Estimated by a model fitted to DFT

Formula; Functional; Separation work [J/m²]
LaZn(110) (Pm-3m) deposited on TiN(100) (Fm-3m); estimated r2SCAN+rVV10; 1.49